{"formula": "MgCoAl4", "sg": "Cmcm", "xc": "ML-r2SCAN", "plasma frequency [eV]": 5.08}
{"formula": "GeLaRuSi", "sg": "P2_1/m, monoclinic", "xc": "ML-r2SCAN", "plasma frequency [eV]": 3.55}